Machine-learning estimates, not calculations

h-BN, interstitial C complexed with interstitial vanadium / estimated HSE06 (remark: shallow levels aren't counted) / transition level above valence band (+2/+1) 0.7 eV
polar orthorhombic HfO2 [#29], Cu_i diffusion, net charge 0 / surrogate r²SCAN / migration barrier 1.24 eV
cassiterite (SnO2), Mg substitutional on Sn complexed with a Mg substitutional on Sn / surrogate HSE06 / binding energy (positive if they attract) (Mg_Sn(0) + Mg_Sn(+1) → Mg_Sn–Mg_Sn(+1)) 1.41 eV
bixbyite In2O3 [#206], Li–vacancy pair moving on the In sublattice, net charge -5 / ML-HSE06 / migration barrier 1.52 eV
diamond-cubic Ge [Fd-3m], Ag on Ge's site next to In on Ge's site / ML-predicted HSE06 / binding energy (positive if they attract) (Ag_Ge(0) + In_Ge(-1) → Ag_Ge–In_Ge(-1)) 0.6 eV
α-Al2O3 [R-3c], Ga on Al's site next to Te on O's site / ML-HSE06 (remark: shallow levels aren't counted) / transition level above valence band (+3/+2) 0.75 eV
InP [F-43m], S migration by the vacancy mechanism, zinc-blende, on P's site, paired with a vacancy of P, charge -2 / ML-r²SCAN / migration barrier 2.28 eV
Cu2O [#224], Cl substitutional on O complexed with a Si substitutional on Cu / ML-predicted HSE06 (remark: shallow levels aren't counted) / transition level above valence band (+1/0) 0.42 eV
wurtzite GaN [#186], As_i diffusion, net charge +5 / ML-estimated r²SCAN / migration barrier 2.1 eV
wurtzite AlN [P63mc], Na on Al's site next to Si on Al's site / ML-estimated HSE06 (remark: shallow levels aren't counted) / transition level above valence band (0/-1) 1.32 eV
C [Fd-3m], N on C's site next to Pd on C's site / ML-HSE06 / binding energy (positive if they attract) (N_C(+1) + Pd_C(-1) → N_C–Pd_C(0)) 3.56 eV
ZrO2 [P21/c], Sb migration by the interstitial mechanism, monoclinic, charge +3 / ML-r²SCAN / migration barrier 2.22 eV
beta-Ga2O3 [C2/m], Li on Ga's site next to interstitial Ni / estimated HSE06 / binding energy (positive if they attract) (Li_Ga(0) + Ni_i(+2) → Li_Ga–Ni_i(+2)) 1.48 eV
2H-MoS2 [P63/mmc], interstitial Be next to interstitial Cu / surrogate HSE06 / binding energy (positive if they attract) (Be_i(0) + Cu_i(+1) → Be_i–Cu_i(+1)) 0.91 eV
bulk 2H-WSe2 [#194], Ti_i diffusion, singly positive / ML-estimated r²SCAN / migration barrier 1.59 eV
beta-Si3N4 [#176], Ga substitutional on Si complexed with a Ti substitutional on Si / estimated HSE06 / binding energy (positive if they attract) (Ga_Si(-1) + Ti_Si(0) → Ga_Si–Ti_Si(-1)) 0.02 eV
orthorhombic YF3 [#62], Sb_i diffusion, net charge +5 / ML-r²SCAN / migration barrier 2.55 eV
anatase TiO2 [#141], Mo_i diffusion, net charge +6 / ML-r²SCAN / migration barrier 2.3 eV
cubic GaP, O substitutional on P complexed with antisite P on the Ga sublattice / ML-HSE06 (remark: shallow levels aren't counted) / transition level above valence band (+1/0) 1.62 eV
diamond cubic Si [Fd-3m], Pd on Si's site next to Pd on Si's site / ML-HSE06 / binding energy (positive if they attract) (Pd_Si(-1) + Pd_Si(-1) → Pd_Si–Pd_Si(-2)) 1.04 eV
cubic GaSb, Cl substitutional on Sb complexed with a Si substitutional on Sb / estimated HSE06 (remark: shallow levels aren't counted) / transition level above valence band (+1/0) 0.54 eV
HfZrO4 [Pc], Se migration by the interstitial mechanism, ordered ferroelectric, charge -2 / ML-r²SCAN / migration barrier 1.22 eV
ZnTe [F-43m], C on Te's site next to Ga on Te's site / ML-estimated HSE06 / binding energy (positive if they attract) (between neutral defects) 0.79 eV
rock-salt MgO [#225], Fe_i diffusion, singly positive / ML-HSE06 / migration barrier 0.26 eV
zinc-blende BAs [#216], N_i diffusion, net charge 0 / ML-estimated r²SCAN / migration barrier 1.66 eV
4H-SiC [#186], Ti–vacancy pair moving on the Si sublattice, doubly negative / ML-r²SCAN / migration barrier 3.88 eV
SiGe [F-43m], Ni migration by the interstitial mechanism, ordered zinc-blende, charge 0 / ML-estimated r²SCAN / migration barrier 0.51 eV
rutile GeO2 [#136], Ca substitutional on Ge complexed with interstitial Li / ML-HSE06 / binding energy (positive if they attract) (between neutral defects) 3.57 eV
wurtzite BeO, Ga substitutional on Be complexed with a Mg substitutional on Be / ML-HSE06 / binding energy (positive if they attract) (Ga_Be(-3) + Mg_Be(0) → Ga_Be–Mg_Be(-3)) 0.54 eV
A-La2O3, Be substitutional on La complexed with interstitial Li / estimated HSE06 / binding energy (positive if they attract) (Be_La(-2) + Li_i(+1) → Be_La–Li_i(-1)) 1.04 eV
rhombohedral LaAlO3 [R-3c], Hf on Al's site next to Sn on La's site / ML-predicted HSE06 / binding energy (positive if they attract) (Fermi level at the valence band's top) 0.12 eV
garnet Al5Y3O12 [#230], Be_i diffusion, doubly positive / ML-HSE06 / migration barrier 0.92 eV